None of the values below was calculated or measured; each is a machine-learned estimate of what the named method would yield. Some random noise has been added.

Checked the ML-HSE06 hybrid DFT binding energy of the complex (isolated defects minus complex) for neutral defects for the Na_Zn–Naᵢ complex in zinc oxide ZnO and got 3.3 eV.
System: the C–Al complex (C_Se–Al_W) in 2H-WSe2 (P63/mmc); functional: ML-HSE06 hybrid DFT; complex binding energy (neutral defects, isolated defects minus complex): 0.9 eV.
For the complex binding energy (positive = bound) for neutral pair from neutral constituents of vanadium in an interstitial position complexed with a B substitutional on Al in rhombohedral AlLaO<sub>3</sub> (R-3c), ML-HSE06 hybrid DFT yields 3.9 eV.
Turning to the Mn interstitial neighboring the Fe interstitial in zinc selenide, the ML-HSE06 hybrid DFT binding energy (positive if they attract) (between neutral defects) amounts to about 1.9 eV.
The predicted binding energy of the complex (neutral defects, positive if bound) for B on Cu's site next to C on O's site in cuprite (Cu2O), using ML-HSE06 hybrid DFT, is 2.45 eV.
Entry for a defect pair of a chromium substitutional on zirconium and a hydrogen substitutional on oxygen in hafnium zirconate (Pc, alloy in an ordered configuration): ML-HSE06 hybrid DFT binding energy (positive if they attract) (between neutral defects) = 0.8 eV.
Evaluating the binding energy (positive if bound) for neutral pair from neutral constituents for the complex formed by the La vacancy and substitutional In on the La site (V_{La}–In_{La}) in rhombohedral perovskite lanthanum aluminate with ML-HSE06 hybrid DFT gives -0.44 eV.
At the ML-HSE06 hybrid DFT level, the binding energy for neutral pair from neutral constituents (isolated defects minus complex) for a defect pair of Se incorporated on the C sublattice and Cl incorporated on the C sublattice in 4H-silicon carbide is -0.1 eV.
Using ML-HSE06 hybrid DFT, we find that the pairing energy (neutral defects, energy cost of separating the pair) for C on Ti's site next to S on O's site in anatase TiO2 (I41/amd) is 0.9 eV.
The ML-HSE06 hybrid DFT data give the binding energy (neutral defects, isolated defects minus complex) for P on O's site next to interstitial Hf in rutile TiO2 (P42/mnm) as 0.90 eV.
The ML-HSE06 hybrid DFT number for the pairing energy (positive = bound) for neutral defects of the Ag<sub>i</sub>-Li<sub>i</sub> complex in rutile GeO<sub>2</sub> is about 1.0 eV.
The ML-HSE06 hybrid DFT data give the neutral-pair binding energy (positive when the pair is more stable than its separate neutral parts) for the nearest-neighbour pair of the Br_Se substitutional defect and substitutional antimony on the Se site in 1L-WSe2 as about 1.5 eV.
